Surrogate-model predictions

Calculations on rhodium (111) on top of ζ-Fe2N-type divanadium carbide (111) with surrogate r2SCAN+rVV10 (remark: this method has passed no lab check, and failed one on pairs that react) yield a separation work of 4.67 J/m².